Surrogate-model predictions

- theta-Al2O3 in C2/m, N on O's site next to Zr on Al's site: ML-estimated HSE06 association energy for (N_{O}–Zr_{Al})′ formed from N_{O}′ + Zr_{Al}× (isolated defects minus complex) 0.32 eV
- 4H-SiC in P63mc, vanadium (V, which isn't a vacancy) on Si's site next to interstitial Cu: ML-HSE06 association energy for p-type limit, E_F = E_v (isolated defects minus complex) 0.22 eV
- β-silicon nitride in P63/m, arsenic–silicon complex (AsN–SiN): surrogate HSE06 association energy for n-type limit, E_F = E_c (isolated defects minus complex) 0.51 eV
- low quartz (silica), arsenic–copper complex (As_{O}–Cu_{i}): estimated HSE06 association energy for (As_{O}–Cu_{i})• formed from As_{O}× + Cu_{i}• (isolated defects minus complex) 1.27 eV
- monoclinic hafnium oxide, lutetium–chromium complex (Lu_{Hf}–Cr_{i}): ML-HSE06 association energy for (Lu_{Hf}–Cr_{i})•• formed from Lu_{Hf}′ + Cr_{i}••• (isolated defects minus complex) 0.93 eV
- GaN (gallium nitride), sulfur–nickel complex (S_{N}–Ni_{i}): estimated HSE06 association energy for n-type limit, E_F = E_c (isolated defects minus complex) 0.05 eV
- GaAs (gallium arsenide), rhenium–silicon complex (ReGa–SiGa): surrogate HSE06 association energy for (Re_{Ga}–Si_{Ga})• formed from Re_{Ga}× + Si_{Ga}• (isolated defects minus complex) 0.08 eV
- h-boron nitride, antimony–vacancy complex (SbB–VN): ML-HSE06 association energy for (Sb_{B}–V_{N})• formed from Sb_{B}× + V_{N}• (isolated defects minus complex) 4.44 eV
- β-gallium oxide in C2/m, titanium–hydrogen complex (Ti_{Ga}–H_{i}): estimated HSE06 association energy for (Ti_{Ga}–H_{i})•• formed from Ti_{Ga}• + H_{i}• (isolated defects minus complex) -0.39 eV
- Si (silicon), phosphorus–chromium complex (P_{Si}–Cr_{i}): ML-HSE06 association energy for (P_{Si}–Cr_{i})•• formed from P_{Si}• + Cr_{i}• (isolated defects minus complex) -0.44 eV
- baddeleyite (zirconia), carbon–strontium complex (CZr–SrZr): surrogate HSE06 association energy for (C_{Zr}–Sr_{Zr})′′′′ formed from C_{Zr}′′ + Sr_{Zr}′′ (isolated defects minus complex) 0.09 eV
- zinc-blende SiGe in F-43m, pair made of a nitrogen interstitial defect and a vanadium interstitial defect, ordered mixed crystal: surrogate HSE06 association energy for (N_{i}–vanadium_{i})• formed from N_{i}× + vanadium_{i}• (isolated defects minus complex) 1.52 eV
- bixbyite indium oxide, selenium–tellurium complex (SeO–TeO): ML-HSE06 association energy for neutral defects (isolated defects minus complex) 0.34 eV
- Ge (germanium), silicon–cobalt complex (Si_{Ge}–Co_{i}): ML-predicted HSE06 association energy for (Si_{Ge}–Co_{i})• formed from Si_{Ge}× + Co_{i}• (isolated defects minus complex) 0.04 eV
- HfZrO4 in Pc, Y on Hf's site next to Zn on Hf's site, an ordered alloy: ML-predicted HSE06 association energy for E_F = E_v + E_g/2 (isolated defects minus complex) -0.2 eV
- wurtzite ZnO in P63mc, Cl on O's site next to O on Zn's site: estimated HSE06 association energy for (Cl_{O}–O_{Zn})• formed from Cl_{O}• + O_{Zn}× (isolated defects minus complex) 1.32 eV